These calculated values have been blurred a little, so none is exact.

The approximate HSE06 functional places the energy relative to the main interface site (as an interstitial, in the interior of Si0.25Ge0.75) for Li in an interfacial interstitial site of the Ge-on-Si0.25Ge0.75(001) heterostructure (impurity sheet density 1.59×10¹⁴ cm⁻²) (remark: the alloy is an ordered stand-in) at about -0.10 eV.
Based on approximate r2SCAN, the energy relative to the main interface site (in place of Si, in the second atomic layer of Si) for an interfacial S_Ge or S_Si defect in the Si0.5Ge0.5/Si(110) heterostructure (impurity sheet density 1.19×10¹⁴ cm⁻²) (remark: the alloy is an ordered stand-in) is estimated at 0.1 eV.
The energy relative to the main interface site (as an interstitial, in the interface) obtained with approximate HSE06 for an interfacial S_Ge or S_Si defect in the Si0.5Ge0.5/Si(110) heterostructure (impurity sheet density 1.19×10¹⁴ cm⁻²) (remark: the alloy is an ordered stand-in) is -0.2 eV.
With the approximate r2SCAN functional, the energy relative to the main interface site (in place of Si, in the second atomic layer of Si) for Te in place of Ge or Si at the interface of Si0.5Ge0.5 on Si(111) (1.95×10¹⁴ per cm²) (remark: the alloy is an ordered stand-in) works out to 0.02 eV.
Note on an interfacial Bi_Ge or Bi_Si defect in the Si0.75Ge0.25/Si(110) heterostructure (impurity sheet density 1.19×10¹⁴ cm⁻²) (remark: the alloy is an ordered stand-in): energy relative to the main interface site (in place of Si, in the interior of Si) with approximate r2SCAN is 0.01 eV.
This section concerns interfacial Mg occupying Ga or In lattice sites in the In0.5Ga0.5As/InP(001) heterostructure (impurity sheet density 1.43×10¹⁴ cm⁻²), whose energy relative to the main interface site (in place of In, in the interior of InP) in approximate r2SCAN is about 0.12 eV.
The value we adopt for the approximate r2SCAN energy relative to the main interface site (as an interstitial, in the interior of GaAs) of the GaAs/Ge(110) interface containing Na interstitials (impurity sheet density 1.46×10¹⁴ cm⁻²) is 0.1 eV.
Approximate HSE06 energy relative to the main interface site (in place of N, in the interior of Al0.25Ga0.75N) for carbon substituted for nitrogen at the interface of Al0.25Ga0.75N grown on GaN(0001) (impurity sheet density 2.85×10¹⁴ cm⁻²): 0.34 eV.
The table lists the approximate r2SCAN energy relative to the main interface site (in place of Ga, in the first atomic layer of Al0.5Ga0.5As) for interfacial Cd occupying Al or Ga lattice sites in the Al0.5Ga0.5As/GaAs(001) heterostructure (impurity sheet density 1.56×10¹⁴ cm⁻²) as about -0.03 eV.
Next is Ge on (001) Si with Zn substitution for either Ge or Si at the interface (impurity sheet density 1.69×10¹⁴ cm⁻²), where approximate r2SCAN puts the energy relative to the main interface site (in place of Si, in the third atomic layer of Si) at about 0.63 eV.
In this work, the energy relative to the main interface site (in place of Si, in the first atomic layer of Si0.75Ge0.25) for an interfacial Bi_Ge or Bi_Si defect in the Si0.75Ge0.25/Si(001) heterostructure (impurity sheet density 1.69×10¹⁴ cm⁻²) (remark: the alloy is an ordered stand-in) at the approximate r2SCAN level is about 0.02 eV.
The approximate r2SCAN energy relative to the main interface site (in place of As, in the second atomic layer of Al0.5Ga0.5As) for tellurium substituted for arsenic at the interface of Al0.5Ga0.5As grown on GaAs(001) (impurity sheet density 1.56×10¹⁴ cm⁻²) is -0.03 eV.
The approximate r2SCAN energy relative to the main interface site (in place of Si, in the fifth atomic layer of Si) for Be in place of Ge or Si at the interface of Si0.75Ge0.25 on Si(110) (1.19×10¹⁴ per cm²) (remark: the alloy is an ordered stand-in) is 0.28 eV.
